Surrogate-model predictions

hexagonal Cd(0001)/hexagonal Na3Sb(0001) junction / surrogate r2SCAN+rVV10 (remark: this method failed a lab check: work of separation) / work of separation 0.55 J/m²
Be(0001)/ZrO2(101) (tetragonal zirconia type) / surrogate r2SCAN+rVV10 (remark: this method failed a lab check: a work of adhesion's change between two substrates) / work of separation 1.36 J/m²
hexagonal Ru(10-11)/tetragonal Pt3Ge(101) junction / surrogate r2SCAN+rVV10 / work of separation 4.54 J/m²
I4/mmm In(110) on Fm-3m NiSi2(111) / surrogate r2SCAN+rVV10 / work of separation 1.41 J/m²